Estimates, from a fitted model

Columns: ML-estimated direct bandgap [eV]; ML-estimated coefficient of thermal conductivity [W/(cm K)]; ML-estimated average volume per atom [Å³/atom]
strontium niobium bismuth oxide Sr2NbBiO6: 3.34, 0.0123, 14.75
Al1.02In1.96Ga1.02P3.4As0.6: 2.18, 0.060, 23.0
OsSi4P4 (#1): 1.90, 0.104, 16.61
thulium aluminum silver oxide Tm2AlAgO5: 4.09, 0.0244, 12.59
cesium aluminum sulfide CsAlS2: 4.79, 0.0149, 29.9
ErSbPt: 0.75, 0.0317, 22.9
K8TeN2 (#109): 1.34, 0.0106, 33.6
BaHoTl0.1Cu0.9Se3 (#62): 2.09, 0.0106, 25.9
P13C2: 1.81, 0.092, 20.2
strontium beryllium sulfide Sr2Be5S7: 4.08, 0.0497, 17.76
P-3m1 Rb2PtSb2: 0.97, 0.0079, 35.5
nickel chromium tungsten oxide Ni0.95Cr0.05WO4: 2.86, 0.0421, 10.68
potassium selenide KSe: 2.24, 0.0110, 35.3
scandium silver sulfide ScAgS2: 2.65, 0.0137, 19.86
rubidium aluminum sulfide RbAl5S8: 4.09, 0.0180, 23.2
FeSbO3: 2.28, 0.051, 12.80
GeS0.1Se0.9: 1.24, 0.0136, 22.8
Ga4GeC4: 2.23, 0.079, 13.37
silver erbium iodide AgEr2I7: 3.25, 0.00433, 39.0
sodium bismuth molybdenum oxide NaBiMo2O8: 3.36, 0.0140, 13.60
Cs2AgBiBr1.1I4.9: 2.06, 0.00285, 42.0
BiSeF0.9Cl0.1: 1.93, 0.0084, 22.3
lithium hafnium oxide Li2HfO3: 5.78, 0.0388, 10.23
chromium tin telluride CrSnTe3: 0.80, 0.0120, 28.8